Machine-learning estimates, not calculations

Compound & Method & Remark & Work of separation [J/m²] \\
\hline
monoclinic Ir₄Si₅ (001) on top of rhombohedral PdCoO₂ (0001) & ML-predicted r2SCAN+rVV10 & - & 5.2 \\
rhombohedral B₁₃C₂ (0001) on top of rhombohedral RbTmO₂ (0001) & ML-predicted r2SCAN+rVV10 & this method failed a lab check: work of separation & 0.6 \\
tetragonal SrGa₄ (112) on top of cubic holmium arsenide (100) & ML-predicted r2SCAN+rVV10 & - & 1.1 \\
Pm-3m SrHg(110) on P63/mmc Zn(0001) & ML-predicted r2SCAN+rVV10 & - & 1.4 \\
Fm-3m KCl(100) on Pnma TlF3(010) & ML-predicted r2SCAN+rVV10 & - & 0.4 \\
tetragonal zirconium trialuminide (001) on top of cubic YMg (100) & ML-predicted r2SCAN+rVV10 & - & 2.7 \\
cubic LuIr₂ (111) on top of tetragonal TiGa₃ (001) & ML-predicted r2SCAN+rVV10 & - & 4.2 \\
orthorhombic dinickel germanide (100) on top of monoclinic niobium ditelluride (101̄) & ML-predicted r2SCAN+rVV10 & - & 1.1 \\
cubic V₃Ge (110) on top of tetragonal lanthanum oxyfluoride (100) & ML-predicted r2SCAN+rVV10 & this method failed a lab check: work of separation & 1.7 \\
hexagonal Zr₅Ge₃ (101̄0) on top of tetragonal iron palladium (001) & ML-predicted r2SCAN+rVV10 & - & 4 \\
cubic VRh₃ (111) on top of orthorhombic Cr₃C (010) & ML-predicted r2SCAN+rVV10 & - & 5.8 \\
orthorhombic RbO (011) on top of cubic ceria (111) & ML-predicted r2SCAN+rVV10 & - & 0.4 \\
tantalum nitride (112̄0) [P6̄m2] on top of tetragonal copper dialuminide (110) & ML-predicted r2SCAN+rVV10 & - & 3.2 \\
rhombohedral diyttrium carbide (101̄4) on top of tetragonal Zr₅Te₄ (100) & ML-predicted r2SCAN+rVV10 & - & 1 \\
I4/mcm W5Si3(101) on Cmc21 Mg2PN3(100) & ML-predicted r2SCAN+rVV10 & this method failed a lab check: work of separation & 2 \\
cubic hafnium nitride (100) on top of tetragonal magnesium antimonate (100) & ML-predicted r2SCAN+rVV10 & this method failed a lab check: work of separation & 3.5 \\